ML-r²SCAN with HSE06 band edges gives the interface between Ta2AlC and Ge(111) (remark: this method failed a lab check) an electron injection barrier of 0.48 eV.
ML-r²SCAN gives ErZn12 on Ga2AsP(110) a specific interface energy γi of 0.73 J/m².
ML-r²SCAN+rVV10 gives CdBa2SbTe5 (space group Cmc21, No. 36) a K0 of 32.4 GPa.
ML-r²SCAN+rVV10 gives Cu(111) on NbSi2(0001) (C40 structure) (remark: this method failed a lab check) an ideal work of separation of 3.49 J/m².
ML-HSE06 gives the (102) surface of PtFeSb2Te2 (space group P21, No. 4) (from the bulk band edges) a VBM depth below vacuum of 5.09 eV.
ML-r²SCAN predicts that AlZnSi (space group F-43m, No. 216) has a K0 of 84 GPa.
ML-r²SCAN with HSE06 band edges gives the interface between Nb3Ge and GaN(10-10) (remark: this method failed a lab check) an electron injection barrier of 0.90 eV.
ML-r²SCAN predicts that K7Tl7WO17 (space group Pm) has a modulus of elasticity in shear of 31.9 GPa.
ML-HSE06 predicts that La3LiSi2O9 (space group P21/c, No. 14) (remark: without LO-TO splitting) has a highest optical phonon frequency at Γ of 1016 cm⁻¹.
ML-r²SCAN+rVV10 predicts that Re3Y2N6H (space group P63/mcm, No. 193) has an estimated electronic band gap of 0.04 eV.
ML-r²SCAN gives Rh2Pd9Ni4Ga7La3 (space group R3m, No. 160) an estimated electronic band gap of 0.00 eV.
ML-r²SCAN predicts that amorphous SiO2/HfO2 with an oxide layer of 75% C and 25% Y (remark: a learned potential made the glass; this method failed a lab check; the HfO2 is largely crystalline) has a threshold voltage shift ΔVth of -0.505 V.
ML-r²SCAN gives the (011) surface of RuSi2O6 (space group C2/c, No. 15) a VBM depth below vacuum of 6.66 eV.
ML-r²SCAN with HSE06 band edges gives Sr on O's site in Sr2CdTeO6 (space group P21/c) (remark: further charges may be stable) an acceptor level (0/-1) above Ev of 3.24 eV.
ML-r²SCAN+rVV10 with HSE06 band edges gives Si3N4(10-10) [P31c]/ScAlN2(010) [Pmc21] [wurtzite (10-10)], lattice match 2 a valence band discontinuity ΔEv (positive if higher in the film) of -0.06 eV.
ML-r²SCAN+rVV10 gives In5Hf2 (space group P4/mbm, No. 127) a modulus of elasticity in shear of 50 GPa.
ML-DD-RSH-CAM predicts that a vacancy on the oxygen sublattice (VO) in C15H11ClO4 (space group P21, No. 4) (remark: further charges may be stable) has an acceptor level (0/-1) above Ev of 4.42 eV.
ML-r²SCAN gives C6ON4 (space group P21/c, No. 14) an electronic part of the relative permittivity at the r²SCAN level of 2.43.
ML-r²SCAN predicts that the (001) surface of SrAsH5 (space group Pnma, No. 62) (from the bulk band edges) has a VBM depth below vacuum of 4.97 eV.
ML-r²SCAN with HSE06's shift gives Te59P28Y13 glass (remark: a learned potential made the glass; this method failed a lab check) an estimated optical gap E_opt from Tauc extrapolation of 0.82 eV.
an ML model of a dielectric-dependent hybrid + SOC predicts that KSbO3/LaGa0.25Sc0.75O3 on KTaO3(001) (remark: this method failed a lab check) has a conduction band discontinuity ΔEc (positive if higher in the second layer) of 3.95 eV.
ML-r²SCAN+rVV10 predicts that Al0.85Mg0.15O1.07N0.24 glass (remark: a learned potential made the glass) has a density of 3.06 g/cm^3.
ML-r²SCAN+rVV10 gives the CoSi2(110)–1L SnS interface an ideal work of separation (unrelaxed) of 1.46 J/m².
ML-r²SCAN predicts that GaSbPt (space group P213) has an estimated electronic band gap of 0.00 eV.